| Crystal | Space group | Functional | Stiffness coefficient c12 [GPa] |
|---|---|---|---|
| LaMnTe3 | Pnma | ML-DFT-r2SCAN | 39 |
| Tl3In4BS12 | Cmc21 | ML-r2SCAN+rVV10 | 25 |
| Al2Cr2Si2N | C2/m | ML-DFT-r2SCAN | 67 |
| Ca3Al3NbSi2O14 | P321 | ML-DFT-r2SCAN | 80 |
| Ti4C2OP | R-3m | ML-DFT-r2SCAN | 125 |
| BV3N6 | P21/c | ML-DFT-r2SCAN | 135 |
| SrBiF7 | R-3m | ML-DFT-r2SCAN | 39 |
| Mg2W3O8 | P63mc | ML-r2SCAN+U | 133 |
| Zr2AgAu3Ge2 | P3m1 | ML-DFT-r2SCAN | 118 |
| Al5InBi | P4/mmm | ML-DFT-r2SCAN | 46 |
| MgIrBi2 | P-3m1 | ML-DFT-r2SCAN | 66 |
| Ca5In3 | I4/mcm | ML-DFT-r2SCAN | 23 |
| Nb6PtSn | Pm-3 | ML-DFT-r2SCAN | 116 |
| Ca7InMo2O2 | I4/mmm | ML-r2SCAN+rVV10 | 34 |
| MgAg4Al | Amm2 | ML-DFT-r2SCAN | 86 |
| H5Zn3 | P2/m | ML-DFT-r2SCAN | 25 |